Estimated by a model fitted to DFT

formula; theory; remark; work of separation W_sep [J m-2]
TiAl₃(001) [I4/mmm]/HfB₂(112̄0) [P6/mmm]; ML-estimated r²SCAN+rVV10; -; 4.19
Fm-3m NaBr(100) on P63mc AlN(10-10); ML-estimated r²SCAN+rVV10; -; 0.73
CrO₂(110) [P4₂/mnm]/V₃B₄(001) [Immm]; ML-estimated r²SCAN+rVV10; -; 3.61
P6/mmm HfB2(0001) on P4/mbm V3B2(110); ML-estimated r²SCAN+rVV10; -; 7.23
PdF₄(110) [Fdd2]/SrCl₂(111) [Fm3̄m]; ML-estimated r²SCAN+rVV10; -; 0.71
Mo₃Ga(110) [Pm3̄n]/LaYO₃(100) [Pnma]; ML-estimated r²SCAN+rVV10; this method failed a lab check: work of separation; 2.09
TaP(103) [I4₁md]/Sr₃BiN(110) [Pm3̄m]; ML-estimated r²SCAN+rVV10; this method failed a lab check: work of separation; 1.15
Mg(0001) on SrMoO4(001) (scheelite structure); ML-estimated r²SCAN+rVV10; this method failed a lab check: a work of adhesion's change between two substrates; 0.54
Pd₃S(001) [Cmcm]/BeO₂H₂(001) [P2₁2₁2₁]; ML-estimated r²SCAN+rVV10; this method failed a lab check: work of separation; 0.65
Ir(110) [Fm3̄m]/VB(010) [Cmcm]; ML-estimated r²SCAN+rVV10; -; 5.77
LuIr₂(100) [Fd3̄m]/LaMg(100) [Pm3̄m]; ML-estimated r²SCAN+rVV10; -; 3.27
YB₁₂(100) [Fm3̄m]/YGa₂(101̄1) [P6/mmm]; ML-estimated r²SCAN+rVV10; -; 2.65
Sr₂Ta₂O₇(010) [Cmcm]/AgLaOS(001) [P4/nmm]; ML-estimated r²SCAN+rVV10; -; 0.8
RuB₂(001) [Pmmn]/Sc₂C(101̄0) [P3̄m1]; ML-estimated r²SCAN+rVV10; -; 3.46
Pm-3m SrMg(110) on P42/mnm RuIn3(101); ML-estimated r²SCAN+rVV10; this method failed a lab check: work of separation; 1.74
Pm-3m LuMg(110) on P63/mmc MoS2(0001); ML-estimated r²SCAN+rVV10; this method failed a lab check: work of separation; 1.46